Estimates, from a fitted model

Columns: ML-estimated thermal conductivity [W m⁻¹ K⁻¹]; ML-estimated modulus of rigidity [GPa]; ML-estimated melting point [K]; ML-estimated formation enthalpy per atom [eV/atom]
IBr3 (P-1): 0.77, 5.4, 350, -0.17
Fe2S3: 5.1, 38, 1200, -0.54
Mg3Mn3CuP2O15: 3.3, 55, 1500, -2.38
MoCl4: 3.1, 9, 560, -1.02
RbMgBi: 2.6, 14, 1100, -0.56
Mn3Ge2Te6: 1.6, 15, 960, -0.34
Ag6Ge3As2S9: 0.24, 15, 920, -0.29
Sr(HO)2: 8, 20, 1000, -2.01